# Neural-network predictions for real and hypothetical materials (not simulated directly)

Os(0001)/LaPO4(010) / ML-r2SCAN+rVV10 with HSE06 band edges / electron Schottky barrier 3.80 eV
Zr3Si on an a-ZrO2 substrate / ML-r2SCAN (remark: a learned potential made the glass) / rigid work of separation 3.77 J m-2
amorphous Ge26S74 / ML-r2SCAN+D3 (remark: a learned potential made the glass) / ΔE_form -0.19 eV per atom
La(001)/YOF(0001) / ML-r2SCAN+rVV10 with HSE06 band edges / electron Schottky barrier 1.38 eV